| Compound | Space group | System | Theory | Work function Φ [eV] |
|---|---|---|---|---|
| niobium germanide Nb5Ge4 | P4_12_12, #92 | (110) face | ML-r²SCAN | 4.55 |
| PtTlPb intermetallic | P4/mbm, #127 | (310) face | ML-r²SCAN+rVV10 | 4.02 |
| Hf4TeS3 | P-6m2, #187 | (0001) face | ML-r²SCAN | 4.68 |
| Mg9Sc10In3 intermetallic | Pm, #6 | (110) face | ML-r²SCAN | 3.54 |
| BaGa intermetallic | Cmcm, #63 | (001) face | ML-r²SCAN | 2.48 |
| WRe6C3N | P63mc | (10-10) surface | ML-r²SCAN | 5.01 |
| cobalt nickel beryllium germanide Co3Ni2BeGe3 | P6_3/mmc, #194 | (0001) face | ML-r²SCAN | 4.50 |
| TiCo intermetallic | Pm-3m, #221 | (310) face | ML-r²SCAN | 3.77 |
| LaCaNi | Cmmm | (130) surface | ML-r²SCAN | 2.73 |
| Ta3Ag intermetallic | Pm-3n, #223 | (310) face | ML-r²SCAN+rVV10 | 4.22 |
| Zr5Al13Au2 | Immm | (010) surface | ML-r²SCAN | 4.18 |
| LiVSe2 | C2/m | (11-2) surface | ML-r²SCAN | 4.66 |